Estimates from a network trained on simulations for possibly hypothetical materials:

## orthorhombic Ba2Ta2O7 [Imma]
ML-HSE results
predicted electronic band gap: 4.30 eV

## rhombohedral KFe(CO)3(CN)3 [R-3]
ML-r2SCAN+rVV10 results
electron effective mass m*: 17.5 m_0

## rhombohedral ZnCO3(10-14) covered by orthorhombic RuP2(010)
ML-r2SCAN+rVV10 results
remark: this method failed a lab check
work of separation (WoS): 0.57 J/m2

## Ba2Bi6W2S3O16 [P-42m]
ML-r2SCAN+U results
effective hole mass: 1.84 m_0

## orthorhombic Pd8N5B4 [Cmmm], (0 1 0)-oriented surface
ML-r²SCAN results
surface energy per unit area: 0.93 J/m2

## junction between In0.1875Al0.8125As0.5625P0.4375 and GaP grown on GaAs(001)
ML-HSE06 + SOC results
remark: this method failed a lab check
valence-band edge of In0.1875Al0.8125As0.5625P0.4375 above that of GaP: -0.34 eV

## tetragonal scandium orthotantalate [I4_1/a], interstitial hydrogen, Δμ at the growth limit of lowest defect ΔH_f
ML-r2SCAN with HSE06 band edges results
remark: further charges may be stable
formation energy for E_F in the middle of the band gap: 1.00 eV

## orthorhombic Ca2Co4Sn10PdRu [Amm2]
ML-r²SCAN results
electrical resistivity at 300 K: 48 uOhm cm

## cubic ordered Mg0.25Hg0.75Se [P-43m], mercury self-interstitial
ML-r2SCAN+rVV10 with HSE06 band edges results
remark: further charges may be stable
(+1/0) level relative to the valence band maximum: 0.78 eV

## PbGe3Te4 [Pm-3m], (100) surface
ML-r2SCAN+rVV10 results
electron work function: 4.19 eV

## rhombohedral Ca7B2 [R-3]
ML-r2SCAN+D4 results
predicted electronic band gap: 0.00 eV

## rhombohedral Zr2PSe2 [R-3m]
ML-r²SCAN results
incompressibility: 36.7 GPa

## GaAlAs2 [P-4m2], interstitial H, in the growth that favours it most
ML-r2SCAN with HSE06 band edges results
remark: further charges may be stable
formation energy for E_F in the middle of the band gap: 2.06 eV

## orthorhombic Cs12Tl5BiNiV5S20Se4 [F222]
ML-r2SCAN+rVV10 results
E_f: -1.14 eV per atom

## amorphous Hf66Cu34 oxide
ML-r²SCAN results
remark: a learned potential made the glass
low-frequency dielectric constant: 18.6

## SrLuO3 [P21/c]
ML-r2SCAN, quasi-harmonic to first order results
mean linear thermal expansion coefficient at 300 K from r2SCAN: 8.7 ppm/K